Surrogate-model predictions

| crystal | space group | system | method | remark | result |
|---|---|---|---|---|---|
| 2H-AlN | - | O_N-Y_Al associate | ML-HSE06 | shallow levels aren't counted | transition level below conduction band (+1/0) 0.67 eV |
| 4H-SiC | P63mc | Be on Si's site next to Cl on Si's site | ML-predicted HSE06 | shallow levels aren't counted | transition level below conduction band (+1/0) 1.67 eV |
| wurtzite GaN | P63mc | K on Ga's site next to S on N's site | surrogate HSE06 | shallow levels aren't counted | transition level below conduction band (+2/+1) 3.18 eV |
| monoclinic ZrO2 | P2_1/c, no. 14 | Mn_Zr-O_i associate | ML-estimated HSE06 | shallow levels aren't counted | transition level below conduction band (+3/+2) 4.62 eV |
| α-Al2O3 | - | Li_Al-Zn_Al associate | ML-estimated HSE06 | shallow levels aren't counted | transition level below conduction band (+2/+1) 7.88 eV |